Estimates from a network trained on simulations for materials that may not exist (not calculations)

When a film of a-Hf2Nd2O7 on ML MoSe2 is calculated with ML-r²SCAN with hybrid band edges (remark: a learned potential made the glass; this method failed a lab check; 4f levels left out), the electron barrier is 2.89 eV.
We ran ML-r2SCAN on NaSr3RuO6 (space group R-3m) and found that its electron effective mass is 8.0 electron masses.
When tetragonal BaZrSeS2 (space group P4/mbm) is calculated with ML-r²SCAN+rVV10, the bulk modulus is 72 GPa.
We ran ML-PBEsol on tetragonal Cu5AlGe (space group P4/mmm) and found that its phonon-limited resistivity at 300 K is 5.9 μΩ cm.
When R-3 Mo3Te4(11-20) on P63/mmc WSe2(0001) is calculated with ML-r²SCAN+rVV10 (remark: this method failed a lab check), the work of separation is 0.23 J/m².
When cubic AgGeF3 (space group Pa-3) is calculated with ML-r2SCAN, the predicted band gap is 3.47 eV.
When a (111) slab of orthorhombic Pt2Sn7 (space group Fmmm) is calculated with ML-r2SCAN, the work function is 4.21 eV.
We ran ML-r2SCAN on Cu2ScSe3 (space group C2/m) and found that its predicted band gap is 0.00 eV.